A fitted model's guesses (not simulated directly)

Cr3O2Se2 [C2/m] | ML-r2SCAN | imaginary part of the dielectric constant due to interband transitions at 5 eV 7.01
InCu4AgPt intermetallic [Pm-3m] | ML-r2SCAN | imaginary part of the dielectric constant due to interband transitions at 5 eV 5.49
Mg32Zn3Co6NiIr2 [C2/m] | ML-r2SCAN | imaginary part of the dielectric constant due to interband transitions at 5 eV 3.30
Ag3Mg2Pt [Cmcm] | ML-r2SCAN | imaginary part of the dielectric constant due to interband transitions at 5 eV 3.87
Y2Hf6Sn3B3C2 [P1] | ML-r2SCAN | imaginary part of the dielectric constant due to interband transitions at 5 eV 9.5
Zr7Al6Cu8Rh intermetallic [P-1] | ML-r2SCAN | imaginary part of the dielectric constant due to interband transitions at 5 eV 9.8
Zr12Nb2Sn2W5 [Fmmm] | ML-r2SCAN | imaginary part of the dielectric constant due to interband transitions at 5 eV 12.0
Nb2IrS6 (niobium iridium sulfide) [C2/m] | ML-r2SCAN+rVV10 | imaginary part of the dielectric constant due to interband transitions at 5 eV 10.6
Zr6Ni2Sb (zirconium nickel antimonide) [Immm] | ML-r2SCAN | imaginary part of the dielectric constant due to interband transitions at 5 eV 9.5
Sr3Ru2Zn intermetallic [P4/mmm] | ML-r2SCAN | imaginary part of the dielectric constant due to interband transitions at 5 eV 3.78
BaZr6Cu6 intermetallic [Immm] | ML-r2SCAN | imaginary part of the dielectric constant due to interband transitions at 5 eV 7.31
Si5CuSn3 [P63/mcm] | ML-r2SCAN | imaginary part of the dielectric constant due to interband transitions at 5 eV 8.6
Sc3Cu2Ti3 intermetallic [P-62m] | ML-r2SCAN | imaginary part of the dielectric constant due to interband transitions at 5 eV 6.19
Y3Ir2Pd intermetallic [Cmmm] | ML-r2SCAN | imaginary part of the dielectric constant due to interband transitions at 5 eV 10.4
Mg4Cu2Al3 intermetallic [C2/m] | ML-r2SCAN | imaginary part of the dielectric constant due to interband transitions at 5 eV 2.56
Y4SeP [P4/mcc] | ML-r2SCAN | imaginary part of the dielectric constant due to interband transitions at 5 eV 7.22
Rh2ZnPt intermetallic [P4/mmm] | ML-r2SCAN | imaginary part of the dielectric constant due to interband transitions at 5 eV 5.19
La2Au3Sb (lanthanum gold antimonide) [Fmmm] | ML-r2SCAN | imaginary part of the dielectric constant due to interband transitions at 5 eV 8.11
ScNi3Zn4 [Pm] | ML-r2SCAN | imaginary part of the dielectric constant due to interband transitions at 5 eV 7.08
Ba7Mg3Si13IrPt9 [P-4m2] | ML-r2SCAN+rVV10 | imaginary part of the dielectric constant due to interband transitions at 5 eV 6.87
Ca3Pt3Ni [Cmcm] | ML-r2SCAN | imaginary part of the dielectric constant due to interband transitions at 5 eV 5.74
Sc4Au3Ga intermetallic [R-3m] | ML-r2SCAN | imaginary part of the dielectric constant due to interband transitions at 5 eV 8.5
Zr10GaAlSb4 (zirconium gallium aluminum antimonide) [I422] | ML-r2SCAN | imaginary part of the dielectric constant due to interband transitions at 5 eV 10.6
BaLa6Zn intermetallic [I422] | ML-r2SCAN | imaginary part of the dielectric constant due to interband transitions at 5 eV 3.12